Estimates, from a fitted model

Table. ML-estimated static relative permittivity.
orthorhombic Mn2LaS5 [Pbam, orthorhombic] 19
LiNaSiO3 6.9
Co4O3 11
ZnPrO3 27
YCaFeO4 21
Si3IF17 3.9
Ta3LaSr3S12 29
Zr3H2O7 19
EuCuOS 16
NbTiHoO6 26
Ba9Sb4As2O16 13
monoclinic Ir2Sm2SiO9 [C2/m, monoclinic] 14
SmMg2NbS6 21
LiHSO4 4.9
P4K2O11 5.4
ZnTeCl6 6.6
Mg2.91Zn0.09P2O8 5.7
trigonal Nb2MnSr3O9 [P-3m1, trigonal] 42
rhombohedral NaGe2BiO6 [R3c, rhombohedral] 16
TaO2H 10
Sm2S3O12 8
Ni3LaCl9 6.5
BaZrTi3O9 41
monoclinic caesium tantalate [P2_1/c, monoclinic] 35